According to ML-r2SCAN+rVV10, NaCePu2Se4 (space group P2/m) (at 300 K) has an isochoric heat capacity of 1.5 MJ/(m³ K). According to ML-r2SCAN, orthorhombic MgSO$_4$ (space group Cmcm) (calculated at 300 K) has an isochoric heat capacity of 2.4 MJ/(m³ K). At the ML-r2SCAN+rVV10 level, tetragonal ScOI (space group P4/nmm) (calculated at 300 K) shows an isochoric heat capacity of 1.6 MJ/(m³ K). At the ML-r2SCAN+U level, Al3In2GaO9 (space group P-3c1) (at 300 K) shows an isochoric heat capacity of 2.9 MJ/(m³ K). According to ML-r2SCAN+U, triclinic Ca$_2$Co$_3$O$_8$ (space group P$\bar{1}$) (calculated at 300 K) has an isochoric heat capacity of 2.7 MJ/(m³ K). According to ML-r2SCAN, rhombohedral MgSc$_2$SiO$_6$ (space group R3) (calculated at 300 K) has an isochoric heat capacity of 2.9 MJ/(m³ K). According to ML-r2SCAN, monoclinic Ba$_3$CuGe$_2$O$_8$ (space group C2/c) (calculated at 300 K) has an isochoric heat capacity of 2.1 MJ/(m³ K). According to ML-r2SCAN+rVV10, orthorhombic Al$_2$As$_2$PS$_9$ (space group Pbcn) (calculated at 300 K) has an isochoric heat capacity of 1.5 MJ/(m³ K). According to ML-r2SCAN+U, trigonal RbSrGaO$_4$ (space group P3) (calculated at 300 K) has an isochoric heat capacity of 2.1 MJ/(m³ K). According to ML-r2SCAN+U, orthorhombic Sb$_2$O$_3$F (space group Cmcm) (calculated at 300 K) has an isochoric heat capacity of 2.2 MJ/(m³ K). According to ML-r2SCAN, NaH2F3 (space group Pnma) (at 300 K) has an isochoric heat capacity of 2.5 MJ/(m³ K). According to ML-r2SCAN+rVV10, orthorhombic ZnSnAsP (space group I2$_1$2$_1$2$_1$) (calculated at 300 K) has an isochoric heat capacity of 1.6 MJ/(m³ K). According to ML-r2SCAN, monoclinic KGa(SeO$_4$)$_2$ (space group C2/m) (calculated at 300 K) has an isochoric heat capacity of 2.1 MJ/(m³ K). At the ML-r2SCAN+rVV10 level, orthorhombic HoSc$_7$Br$_8$O$_8$ (space group Imm2) (calculated at 300 K) shows an isochoric heat capacity of 1.8 MJ/(m³ K). At the ML-r2SCAN+rVV10 level, triclinic Cu$_2$Si$_6$Ge$_4$Bi$_3$As$_9$ (space group P$\bar{1}$) (calculated at 300 K) shows an isochoric heat capacity of 1.6 MJ/(m³ K). According to ML-r2SCAN, orthorhombic NaPtRhO$_4$ (space group Pnma) (calculated at 300 K) has an isochoric heat capacity of 2.8 MJ/(m³ K).